Ni<sub>3</sub>Sn<sub>4</sub> in contact with gallium antimonide (001) | ML-r²SCAN with HSE06 band edges (remark: this method failed a lab check) | n-type barrier height 0.4 eV
Tb<sub>2</sub>MgGe<sub>3</sub> (Pnma, no. 62), neutral Tb vacancy (V<sub>Tb</sub>), Tb-rich chemical potentials | ML-r²SCAN | formation energy 3.9 eV
(001) BaScBi surface (I4/mmm, no. 139) | ML-r²SCAN+rVV10 | γ<sub>surf</sub> 0.3 J/m2
Rb<sub>3</sub>SiGe<sub>9</sub>AsP<sub>9</sub> (Cm, no. 8) | ML-HSE06 | estimated bandgap 1.4 eV
solid solution of manganese in copper at a temperature of 800 K | ML-r²SCAN | free energy of solute segregation to grain boundaries -0.2 eV
(10-10) Sr<sub>2</sub>AgSn<sub>2</sub> surface (P-3m1, no. 164) | ML-r²SCAN | γ<sub>surf</sub> 0.6 J/m2
Rb<sub>2</sub>Sr<sub>3</sub>Te<sub>5</sub>Se<sub>6</sub> (P-62m, no. 189), substitutional F on the Te site (F<sub>Te</sub>) | ML-r²SCAN+rVV10 with HSE06 band edges (remark: further charges may be stable) | (0/+) charge transition level above the VBM 0.3 eV
monolayer MoSi2N4 on ZrN(100) | ML-r²SCAN+rVV10 with HSE06 band edges (remark: this method failed a lab check) | n-type barrier height -0.1 eV
Hf4Nb12Al3SnC12 (I-4) | ML-r²SCAN | K<sub>0</sub> 216 GPa
Pm-3m YPd<sub>3</sub> (110)/F-43m ScNiSb (100) interface | ML-r²SCAN+rVV10 with HSE06 band edges (remark: this method failed a lab check) | n-type barrier height 0.3 eV
Y2Mn3Al (R-3m), (20-25) surface | ML-r²SCAN | vacuum work function 3.3 eV
SrAs2O6 (P-31m), (10-11) surface, from the bulk band edges | ML-HSE06 | ionization potential 8.9 eV
glassy 79.3SnO<sub>2</sub>-11.7Ga<sub>2</sub>O<sub>3</sub>-4.5WO<sub>3</sub>-4.5MgO (mol%) | ML-r²SCAN with HSE06's shift (remark: a learned potential made the glass; this method failed a lab check) | estimated optical band gap (Tauc) 2.7 eV
(114) Ni<sub>4</sub>CuZn<sub>3</sub> surface (I4/mmm, no. 139) | ML-r²SCAN | vacuum work function 4.8 eV
NbRh<sub>3</sub> in contact with zinc selenide (001) | ML-r²SCAN with HSE06 band edges (remark: this method failed a lab check) | n-type barrier height 1.3 eV
amorphous Nb0.6Ta0.4O2.5 on monolayer MoSe2 | ML-r²SCAN with hybrid band edges (remark: a learned potential made the glass; this method failed a lab check) | ΔE<sub>c</sub> (barrier for electrons) 0.1 eV
silica–Ga<sub>3</sub>Cu interface | ML-r²SCAN (remark: a learned potential made the glass) | work of adhesion W<sub>ad</sub> for rigid separation 0.1 J/m2
Im-3 iridium triarsenide (110) on a F-43m gallium antimonide (110) substrate | ML-r²SCAN+rVV10 with HSE06 band edges | VBO (IrAs<sub>3</sub> − GaSb) 0.6 eV
glassy 61.3Al<sub>2</sub>O<sub>3</sub>-35.5SiO<sub>2</sub>-3.2TiO<sub>2</sub> (mol%) | ML-r²SCAN (remark: a learned potential made the glass) | static dielectric constant 8
Zr5Ge3 on Si(110), with segregated As | ML-r²SCAN with HSE06 band edges (remark: this method failed a lab check) | n-type barrier height 0.3 eV
CaCuCrS3 (Cmcm) | ML-r²SCAN | hole effective mass 1.2 m₀
Pd<sub>2</sub>Ga in contact with beryllium telluride (110) | ML-r²SCAN | interface energy per unit area 1.0 J/m2
Im-3m sodium (110)/R-3m boron suboxide (10-11) interface | ML-r²SCAN+rVV10 (remark: this method failed a lab check) | W<sub>sep</sub> 1.9 J/m2
EuY<sub>3</sub>(PO<sub>4</sub>)<sub>4</sub> (Cm, no. 8), P antisite on the Y site (P<sub>Y</sub>), in the growth regime where the defect forms most readily | ML-r²SCAN with HSE06 band edges (remark: further charges may be stable) | E<sub>form</sub> (E<sub>F</sub> at midgap) 2.3 eV